Approximate values: calculated results with some random noise added.

When copper on the zinc site next to fluorine on the oxygen site in wurtzite zinc(II) oxide (P6$_{3}$mc, No. 186) is treated with approximate r²SCAN, the lowest calculated energy vs. the NN pair (charge 0, separation 3.79 Å) is about 0.60 eV.
The entry for fluorine on the oxygen site next to an oxygen vacancy in hafnium dioxide (HfO$_{2}$) (Pca2$_{1}$, No. 29) records the approximate HSE06 charge-state transition level (0/-) referenced to the VBM as about 5.40 eV.
In the case of In in place of Ge at the interface of GaAs on Ge(110) (1.46×10¹⁴ per cm²), the energy with respect to the main interfacial site when replacing Ge in the first atomic layer of germanium from approximate HSE06 is about -0.04 eV.
Using approximate r²SCAN, we find that the dopant energy difference (Si$_{0.5}$Ge$_{0.5}$ interior minus Ge interior) for Si$_{0.5}$Ge$_{0.5}$ on Ge(001) with a substitutional Bi impurity (Ge or Si site) at the interface (1.55×10¹⁴ per cm²) (remark: the alloy is an ordered stand-in) is about -0.1 eV.
Method: approximate r2SCAN+rVV10 with HSE06 band edges; property: conduction-band edge of the top layer above that of the bottom layer; structure: a MgAl$_{2}$S$_{4}$/ZrSe$_{3}$ van der Waals heterostructure; value: about 1.3 eV.
In this work, the charge-state transition level (-/2-) under the CBM for a lanthanum vacancy in rhombohedral lanthanum aluminum oxide at the approximate HSE06 level is about 4.61 eV.
Modelling Sb vacancy in zinc-blende GaSb (F-43m) (remark: v_Sb(-1) can rearrange into a lower defect; v_Sb can rearrange into a lower defect) with approximate HSE06, one finds that the charge-state transition level (+/-) referenced to the VBM is 0.33 eV.
System: interstitial lithium diffusion in rutile germanium oxide (q=+1); functional: approximate r²SCAN; E$_{m}$ (3D, upper bound): about 2.57 eV.
We report the approximate r²SCAN E$_{seg}$ per defect for a (10-14) grain boundary in Ru with S in hole 2 and S for its roomy atom as -2.1 eV.
Estimated charge-state transition level (+/0) referenced to the VBM for magnesium on the silicon site next to oxygen on the nitrogen site in beta-silicon nitride (approximate PBE0): 0.2 eV.
If you need the p-SBH for Pm-3m YbHg(110) on P-4m2 InGaSb2(112) [zincblende (110)] (remark: this method failed a lab check: a barrier's change between two metals on one substrate), approximate r2SCAN+rVV10 with HSE06 band edges gives -0.15 eV.
Applied to a ScPdSb(110)/KNbO$_{3}$(010) heterostructure, approximate r2SCAN+rVV10 with HSE06 band edges gives the valence-band edge of the film above that of the substrate as about 3.51 eV.
